According to ML-r²SCAN, GdO3Y2 [I41md] has an enthalpy of formation of -3.1 eV per atom.
According to ML-r²SCAN, Te7Ti6TlY5 [P63mc] has an estimated band gap E_g of 0.0 eV.